ML estimates (not calculations)

[ML-r2SCAN with HSE06 band edges] Mg3ZnO4 (P4/mmm), F on O's site, in the growth that favours it most (remark: further charges may be stable): defect formation energy E^f for a mid-gap Fermi level = 0.42 eV
[ML-r2SCAN+rVV10 with HSE06 band edges] Ag1 Cs2 Sb1 (Cmcm), point defect Ni_{Ag}, under the most favorable growth conditions for the defect (remark: further charges may be stable): defect formation energy E^f for a mid-gap Fermi level = 0.86 eV
[an ML model of the study of a defect (r2SCAN, against HSE06's band edges)] La2SiO5 (C2/c), Zr on La's site (remark: further charges may be stable): ΔEf of the defect at midgap under optimal growth conditions for its formation = -0.54 eV
[ML-r2SCAN with HSE06 band edges] Li1 Lu1 O2 (P21/c), point defect Cl_{O}, under the most favorable growth conditions for the defect (remark: further charges may be stable): defect formation energy E^f for a mid-gap Fermi level = 0.24 eV
[ML-r2SCAN with HSE06 band edges] Ca6 La2 N12 Nb3 Pm1 (Pmn21), point defect La_{Ca}, under the most favorable growth conditions for the defect (remark: further charges may be stable): defect formation energy E^f for a mid-gap Fermi level = -0.61 eV
[ML-r2SCAN with HSE06 band edges] Hg1 P2 (P43212), point defect Se_{P}, under the most favorable growth conditions for the defect (remark: further charges may be stable): defect formation energy E^f for a mid-gap Fermi level = 1.03 eV
[an ML model of the study of a defect (r2SCAN+rVV10, against HSE06's band edges)] Ag1 Hg2 In1 S4 (Cm), point defect Au_{In} (remark: further charges may be stable): ΔEf of the defect at midgap under optimal growth conditions for its formation = 1.19 eV
[ML-r2SCAN+rVV10 with HSE06 band edges] NiAl2S4 (P-3m1), La on Ni's site, in the growth that favours it most (remark: further charges may be stable): defect formation energy E^f for a mid-gap Fermi level = 2.12 eV
[ML-r2SCAN with HSE06 band edges] As4 Cu2 Mg2 Sr3 (P-3m1), point defect Li_{Mg}, under the most favorable growth conditions for the defect (remark: further charges may be stable): defect formation energy E^f for a mid-gap Fermi level = -0.55 eV
[ML-r2SCAN with HSE06 band edges] BeZnSi2P4 (I-4), Al on Zn's site, in the growth that favours it most (remark: further charges may be stable): defect formation energy E^f for a mid-gap Fermi level = -0.10 eV
[ML-r2SCAN with HSE06 band edges] BaMgAsH (P4/nmm), H on As's site, in the growth that favours it most (remark: further charges may be stable): defect formation energy E^f for a mid-gap Fermi level = 1.12 eV
[ML-r2SCAN+rVV10 with HSE06 band edges] Ge1 S2 Zn2 (Imm2), point defect H_{i}, under the most favorable growth conditions for the defect (remark: further charges may be stable): defect formation energy E^f for a mid-gap Fermi level = 1.74 eV
[ML-r2SCAN with HSE06 band edges] Mg2C (Fm-3m), Cd on Mg's site, in the growth that favours it most (remark: further charges may be stable): defect formation energy E^f for a mid-gap Fermi level = 1.07 eV
[an ML model of the study of a defect (r2SCAN, against HSE06's band edges)] B1 Cu1 Se2 (P21/c), point defect H_{i} (remark: further charges may be stable): ΔEf of the defect at midgap under optimal growth conditions for its formation = 0.90 eV
[ML-r2SCAN with HSE06 band edges] Ca3AlN3 (P21/c), interstitial Al, in the growth that favours it most (remark: further charges may be stable): defect formation energy E^f for a mid-gap Fermi level = 3.76 eV
[ML-r2SCAN+rVV10 with HSE06 band edges] SrLaAgTe2S (Cmcm), Te vacancy, in the growth that favours it most (remark: further charges may be stable): defect formation energy E^f for a mid-gap Fermi level = 2.71 eV